# ML estimates for possibly hypothetical materials (not simulated directly)

compound, symmetry, system, theory, result
Ca2As2O7, C2/m, "(110) surface, from the bulk band edges", ML-r²SCAN, ionisation energy 6.99 eV
SrGa₂TiO₆, C2/c, -, ML-r²SCANh, optical permittivity ε_opt 3.30